Surrogate-model predictions

{"formula": "ZrNi3(0001) on top of PbSe(100)", "xc": "ML-predicted r²SCAN+rVV10", "remark": "this method failed a lab check: work of separation", "work of separation [J/m²]": 1.9}
{"formula": "Ni3N(0001) on top of MgB2(0001)", "xc": "ML-predicted r²SCAN+rVV10", "work of separation [J/m²]": 5}
{"formula": "ZnTe(110) on top of TlSbTe2(10-14)", "xc": "ML-predicted r²SCAN+rVV10", "work of separation [J/m²]": 0.5}
{"formula": "Hf(0001)/CoSi2(110) stack", "xc": "ML-predicted r²SCAN+rVV10", "remark": "this method has passed no lab check, and failed one on pairs that react", "work of separation [J/m²]": 4.5}
{"formula": "Pm-3n V3Ge(100) on P63/mmc PtSn(10-11)", "xc": "ML-predicted r²SCAN+rVV10", "work of separation [J/m²]": 3.4}
{"formula": "MgBr2(0001) on top of Ag2GeS3(010)", "xc": "ML-predicted r²SCAN+rVV10", "work of separation [J/m²]": 0.2}
{"formula": "Gd3BiO3(20-1) on top of AgScSe2(10-10)", "xc": "ML-predicted r²SCAN+rVV10", "work of separation [J/m²]": 1.5}
{"formula": "Pm-3m ScPt3(110) on P-6m2 NbN(10-10)", "xc": "ML-predicted r²SCAN+rVV10", "work of separation [J/m²]": 2.8}
{"formula": "P4132 Mo3Al2C(100) on Pn-3m Ag2O(110)", "xc": "ML-predicted r²SCAN+rVV10", "remark": "this method failed a lab check: work of separation", "work of separation [J/m²]": 3.5}
{"formula": "Imm2 Cu2GeTe3(010) on C2/m MgMoO4(110)", "xc": "ML-predicted r²SCAN+rVV10", "remark": "this method failed a lab check: work of separation", "work of separation [J/m²]": 0.3}
{"formula": "Y2C(0001) on top of Zr2Ni(101)", "xc": "ML-predicted r²SCAN+rVV10", "work of separation [J/m²]": 2.3}
{"formula": "Pt2Si3(0001) on top of Nd2O3(0001)", "xc": "ML-predicted r²SCAN+rVV10", "remark": "this method failed a lab check: work of separation", "work of separation [J/m²]": 2}